amorphous B45Al35Si20 oxide by ML-r2SCAN meta-GGA (remark: a learned potential made the glass) => DC dielectric constant 4.8
Zr2FeNiSb2 (#122) by ML-HSE06 hybrid DFT => estimated band-gap energy 1.1 eV
ScH2/ZnS(110) stack by ML-r2SCAN meta-GGA => areal energy density of the interface -0.5 J/m^2
N6As (R-3m), at 300 K by ML-r2SCAN meta-GGA => isotopically pure κph 2.5 W m⁻¹ K⁻¹